Estimates, from a fitted model

Columns: ML-estimated volume per atom [Å³ per atom]; ML-estimated melting temperature [K]; ML-estimated thermal conductivity κ [W/(m K)]; ML-estimated formation enthalpy [eV/atom]
Sb₂S₂.₃₂Se₀.₆₈: 24.9 810 1.0 -0.28
Ba₁₇Tm₁₆Zn₈Pd₄O₅₇: 14.41 1833 1.5 -3.0
EuPd₅: 17.68 1851 33 -0.40
Ag4Ge5O12: 12.43 1124 3.1 -1.4
Fe₄Hg₁₁As₄Br₁₆: 29.0 594 0.56 -0.49
AlTeI: 36.3 951 1.8 -0.71
LiNb₆Te₂: 18.37 1787 12 -0.32
Li₂SiAu: 14.20 1156 54 -0.43
Zr₂.₈₅Ba₀.₁₅O₅: 12.47 2271 3.1 -3.6
Ba₂PtFeO₆: 13.66 1676 2.1 -2.0
LuBi0.03Ge1.97: 19.68 1394 15 -0.62
V₂PdS₆: 17.66 1201 13 -0.75
InIrF₆: 13.28 1035 3.2 -2.1
BrO₂: 16.92 354 3.2 0.04
H14MgO11Se: 9.20 514 1.3 -1.2
orthorhombic TiTl₈S₆ (space group Pna2₁, orthorhombic): 27.0 802 0.46 -0.57
AlMnPbO₄: 13.62 1511 2.1 -2.3
AgBr₀.₂I₀.₈: 32.1 730 0.19 -0.34
KZnHg2B2O6F: 13.75 1060 1.4 -1.9
TbGe₃H₂N₉O₅: 14.22 817 3.2 -0.62
La₃CuHfSe₇: 25.1 1644 0.76 -1.8
CdPd₃: 15.67 1521 65 -0.29
Dy₂Hf₂Te₇O₂₈: 13.09 1447 2.2 -1.9
MnH₇NO₇F₃: 9.87 358 1.2 -1.0